Estimated by a model fitted to DFT

rhombohedral BaSnF6(10-10) covered by tetragonal WO3(001) by ML-r²SCAN+rVV10 → work of separation 0.33 J/m²